Surrogate-model predictions

fcc Au(111) on top of cubic Mo₃Ga(100) by ML-r2SCAN+rVV10 → work of separation 3.3 J/m²